ML-r2SCAN predicts that ZnHo2S4 (space group R-3m, no. 166) has an ion-clamped dielectric constant of 5.47.
ML-r2SCAN+U and HSE06 predicts that K2Bi(SeO4)2·2H2O (space group P-1) has an ion-clamped dielectric constant of 2.85.
ML-r2SCAN+U and HSE06 gives CaNiP4O12 (space group C2/c) an ion-clamped dielectric constant of 2.50.
ML-r2SCAN predicts that Ba2TiO4 (barium orthotitanate) (space group I4/mmm, no. 139) has an ion-clamped dielectric constant of 4.81.
ML-r2SCAN and r2SCAN+rVV10 predicts that LiInS2 (lithium thioindate) (space group I-42d, no. 122) has an ion-clamped dielectric constant of 4.62.
ML-r2SCAN gives MgSi2O5 (space group Cmcm, no. 63) an ion-clamped dielectric constant of 2.75.
ML-r2SCAN gives CoGa2WO6 (space group R3, no. 146) an ion-clamped dielectric constant of 5.87.
ML-r2SCAN predicts that ZnGa2SnAsP3 (space group Cm, no. 8) has an ε∞ (r2SCAN) of 10.6.